# Learned estimates of DFT results for known or invented materials

Compound & Space group & Case & Method & Remark & Result \\
\hline
cubic Ba1 Cr1 H6 Rb1 & F-43m & - & ML-r²SCAN & - & effective hole mass 42 m₀ \\
orthorhombic In2 O5 Sn1 & Cmcm & Sb atom occupying a Sn lattice site (SbSn) & ML-r²SCAN with HSE06 band edges & further charges may be stable & (1+/0) charge transition level above the VBM 2.89 eV \\
KAgSn2As2O10 & P-1 & - & ML-r²SCAN & - & effective hole mass 11.7 m₀ \\
crystalline SnZr gate electrode on a-Al2O3, interfacial oxygen 7 nm⁻² & - & - & ML-r²SCAN & a learned potential made the glass & unrelaxed Wad 2.61 J/m^2 \\
tetragonal Au6 Bi12 Ca5 Pt2 Sb5 (111) surface & P4mm & - & ML-r²SCAN & - & WF 4.10 eV \\
hexagonal Ba1 Mg1 Mo3 O8 & P6_3mc & - & ML-r²SCAN+U & without LO-TO splitting & highest optical phonon frequency at Γ 781 cm⁻¹ \\
a-Ga9As51Te12Se28 (at.%) & - & - & ML-HSE & a learned potential made the glass & predicted bandgap energy with band tails omitted 1.72 eV \\
Y2Fe2O3Se2 & I4/mmm & - & ML-r²SCAN & without LO-TO splitting & highest optical phonon frequency at Γ 523 cm⁻¹ \\
tetragonal Br10 O4 Pb9 (001) surface & P4/n & from the bulk band edges & ML-r²SCAN+rVV10 & - & ionisation energy 6.82 eV \\
Mo2B(001) on top of ScCl3(0001) & - & - & ML-r²SCAN+rVV10 & this method failed a lab check & separation work 0.73 J/m^2 \\
orthorhombic Cu8 O13 Sr1 Y2 & Ima2 & - & ML-r²SCAN & - & predicted band gap Eg 0.00 eV \\
orthorhombic Ge7 K2 O48 Rh7 Te8 Th1 & Pmc2_1 & absolute temperature 300 K & ML-r²SCAN & - & lattice thermal conductivity κ_pure of isotopically pure material 4.8 W/mK \\